{"compound": "LiAg₃I₄", "space_group": "#121", "method": "ML-r²SCAN+rVV10 shifted to the HSE06 gap", "direct-transition absorption coefficient α(589 nm) [per μm]": 0}
{"compound": "Mg₈Si₇PoF₄₈", "space_group": "#2", "method": "ML-r²SCAN shifted to the HSE06 gap", "direct-transition absorption coefficient α(589 nm) [per μm]": 0}
{"compound": "CsGdMnS₃", "space_group": "#63", "method": "ML-r²SCAN+rVV10 shifted to the HSE06 gap", "direct-transition absorption coefficient α(589 nm) [per μm]": 0}
{"compound": "C24H34Cl4N2O4Ti", "space_group": "P-1", "method": "ML-r²SCAN shifted to the HSE06 gap", "direct-transition absorption coefficient α(589 nm) [per μm]": 0}
{"compound": "C₇H₉ClAgN", "space_group": "#15", "method": "ML-r²SCAN+rVV10 shifted to the HSE06 gap", "direct-transition absorption coefficient α(589 nm) [per μm]": 0}
{"compound": "B22H36CoF6O12", "space_group": "P-1", "method": "ML-r²SCAN+rVV10 shifted to the HSE06 gap", "direct-transition absorption coefficient α(589 nm) [per μm]": 0}
{"compound": "RbBa2GaSe4", "space_group": "Pnma", "method": "ML-r²SCAN+rVV10 shifted to the HSE06 gap", "direct-transition absorption coefficient α(589 nm) [per μm]": 0}
{"compound": "dirubidium tungstate (Rb₂WO₄)", "space_group": "#221", "method": "ML-r²SCAN shifted to the HSE06 gap", "direct-transition absorption coefficient α(589 nm) [per μm]": 0}
{"compound": "silver(I) perrhenate (AgReO₄)", "space_group": "#88", "method": "ML-r²SCAN shifted to the HSE06 gap", "direct-transition absorption coefficient α(589 nm) [per μm]": 0}
{"compound": "La₂CaSe₄", "space_group": "#14", "method": "ML-r²SCAN shifted to the HSE06 gap", "direct-transition absorption coefficient α(589 nm) [per μm]": 0}
{"compound": "C₄H₄BrCsN₂O₃", "space_group": "#14", "method": "ML-r²SCAN+rVV10 shifted to the HSE06 gap", "direct-transition absorption coefficient α(589 nm) [per μm]": 0}
{"compound": "KMgVCl₆", "space_group": "#5", "method": "ML-r²SCAN+U+rVV10 shifted to the HSE06 gap", "direct-transition absorption coefficient α(589 nm) [per μm]": 0}
{"compound": "B₁₁H₁₃N₅", "space_group": "#2", "method": "ML-r²SCAN+rVV10 shifted to the HSE06 gap", "direct-transition absorption coefficient α(589 nm) [per μm]": 0}
{"compound": "CdBrCl", "space_group": "#60", "method": "ML-r²SCAN+U+rVV10 shifted to the HSE06 gap", "direct-transition absorption coefficient α(589 nm) [per μm]": 0}
{"compound": "K₁₆Sr₂₁Zn₃Se₂₈S₄", "space_group": "#4", "method": "ML-r²SCAN+rVV10 shifted to the HSE06 gap", "direct-transition absorption coefficient α(589 nm) [per μm]": 0}
{"compound": "GdMoN₃", "space_group": "#6", "method": "ML-r²SCAN shifted to the HSE06 gap", "direct-transition absorption coefficient α(589 nm) [per μm]": 0}
{"compound": "TlFe₄O₆Br", "space_group": "#191", "method": "ML-r²SCAN+rVV10 shifted to the HSE06 gap", "direct-transition absorption coefficient α(589 nm) [per μm]": 0}
{"compound": "Cs₄Be₃C₂Br₄O₂", "space_group": "#2", "method": "ML-r²SCAN+rVV10 shifted to the HSE06 gap", "direct-transition absorption coefficient α(589 nm) [per μm]": 0}
{"compound": "Zn₂TmAl₃O₈", "space_group": "#224", "method": "ML-r²SCAN shifted to the HSE06 gap", "direct-transition absorption coefficient α(589 nm) [per μm]": 0}
{"compound": "Ca₂ScSbN₄", "space_group": "#13", "method": "ML-r²SCAN+rVV10 shifted to the HSE06 gap", "direct-transition absorption coefficient α(589 nm) [per μm]": 0}
{"compound": "ZnMn2F10", "space_group": "C2", "method": "ML-r²SCAN+U shifted to the HSE06 gap", "direct-transition absorption coefficient α(589 nm) [per μm]": 0}
{"compound": "Au₂Fe₂(SbO₄)₃F₂", "space_group": "#2", "method": "ML-r²SCAN+U shifted to the HSE06 gap", "direct-transition absorption coefficient α(589 nm) [per μm]": 1}
{"compound": "CsK₂RbTl₂Sb₃F₁₅", "space_group": "#2", "method": "ML-r²SCAN shifted to the HSE06 gap", "direct-transition absorption coefficient α(589 nm) [per μm]": 0}
{"compound": "C4AF (Ca₂FeAlO₅)", "space_group": "#26", "method": "ML-r²SCAN+U shifted to the HSE06 gap", "direct-transition absorption coefficient α(589 nm) [per μm]": 0}
{"compound": "PbAuPaO6", "space_group": "P42nm", "method": "ML-r²SCAN shifted to the HSE06 gap", "direct-transition absorption coefficient α(589 nm) [per μm]": 0}
{"compound": "C₆H₁₄F₃N₂NaO₈", "space_group": "#2", "method": "ML-r²SCAN+rVV10 shifted to the HSE06 gap", "direct-transition absorption coefficient α(589 nm) [per μm]": 0}
{"compound": "TlRu(AsO₄)₂", "space_group": "#148", "method": "ML-r²SCAN shifted to the HSE06 gap", "direct-transition absorption coefficient α(589 nm) [per μm]": 6}
{"compound": "Cu3NbTe2Se2", "space_group": "Cmm2", "method": "ML-r²SCAN+rVV10 shifted to the HSE06 gap", "direct-transition absorption coefficient α(589 nm) [per μm]": 0}
{"compound": "HgIn₂TeS₃", "space_group": "#1", "method": "ML-r²SCAN+rVV10 shifted to the HSE06 gap", "direct-transition absorption coefficient α(589 nm) [per μm]": 4}
{"compound": "NH₄MoO₃(IO₃)", "space_group": "#121", "method": "ML-r²SCAN+U shifted to the HSE06 gap", "direct-transition absorption coefficient α(589 nm) [per μm]": 0}
{"compound": "Ba₈H₁₈N₂O₉", "space_group": "#13", "method": "ML-r²SCAN+rVV10 shifted to the HSE06 gap", "direct-transition absorption coefficient α(589 nm) [per μm]": 0}
{"compound": "(H₃Se)(HF)F", "space_group": "#14", "method": "ML-r²SCAN+rVV10 shifted to the HSE06 gap", "direct-transition absorption coefficient α(589 nm) [per μm]": 0}